rhombohedral GeTe(112̄0) covered by CsCl-type NdZn(110)
functional: ML-r²SCAN+rVV10 with HSE06 band edges
remark: this method failed a lab check; 4f levels left out
n-type barrier height: 0.44 eV

zircon-type ZrSiO₄(110) covered by marcasite-type CuSe₂(010)
functional: ML-r²SCAN+rVV10 with HSE06 band edges
remark: this method failed a lab check
n-type barrier height: 2.74 eV

hexagonal MoSe₂(0001) covered by cubic TaN(100)
functional: ML-r²SCAN+rVV10 with HSE06 band edges
remark: this method failed a lab check
n-type barrier height: 0.37 eV

Cmcm Hf3AlN(021) on Fm-3m KI(100)
functional: ML-r²SCAN+rVV10 with HSE06 band edges
remark: this method failed a lab check
n-type barrier height: 0.80 eV

Fm-3m HfN(100) on P-6m2 InSe(0001)
functional: ML-r²SCAN+rVV10 with HSE06 band edges
remark: this method failed a lab check
n-type barrier height: 0.30 eV

P-3m1 Sb2Te(0001) on P4/nmm PrOI(001)
functional: ML-r²SCAN+rVV10 with HSE06 band edges
remark: this method failed a lab check; 4f levels left out
n-type barrier height: 1.80 eV

Cu₃MoS₄(100) (P4̄3m) covered by tetragonal TaO₂(100)
functional: ML-r²SCAN+rVV10 with HSE06 band edges
remark: this method failed a lab check
n-type barrier height: 0.57 eV

tetragonal AgGaSe₂(101) covered by fcc Cu(111)
functional: ML-r²SCAN+rVV10 with HSE06 band edges
remark: this method failed a lab check
n-type barrier height: 0.32 eV

orthorhombic Sn₂S₃(001) covered by monoclinic Co₂Al₉(001)
functional: ML-r²SCAN+rVV10 with HSE06 band edges
remark: this method failed a lab check
n-type barrier height: 0.54 eV

tetragonal AgInSe₂(110) covered by cubic TiN(100)
functional: ML-r²SCAN+rVV10 with HSE06 band edges
remark: this method failed a lab check
n-type barrier height: -0.08 eV

scheelite-type CaZnF₄(112) covered by tetragonal Ta₅Si₃(101)
functional: ML-r²SCAN+rVV10 with HSE06 band edges
remark: this method failed a lab check
n-type barrier height: 1.60 eV

P-6m2 NbN(10-12) on P4/nmm WO3(001)
functional: ML-r²SCAN+rVV10 with HSE06 band edges
remark: this method failed a lab check
n-type barrier height: -0.99 eV

hexagonal AlN(101̄0) covered by orthorhombic Cu₂SnTe₃(010)
functional: ML-r²SCAN+rVV10 with HSE06 band edges
remark: this method failed a lab check
n-type barrier height: 3.00 eV

Fm-3m Pt(110) on Fdd2 Au2O3(010)
functional: ML-r²SCAN+rVV10 with HSE06 band edges
remark: this method failed a lab check
n-type barrier height: 1.32 eV

orthorhombic CaSO₄(010) covered by orthorhombic ScGe₂(010)
functional: ML-r²SCAN+rVV10 with HSE06 band edges
remark: this method failed a lab check
n-type barrier height: 2.16 eV

tetragonal Bi₂O₂Te(101) covered by tetragonal CrO₂(100), fit 2
functional: ML-r²SCAN+rVV10 with HSE06 band edges
remark: this method failed a lab check
n-type barrier height: 0.34 eV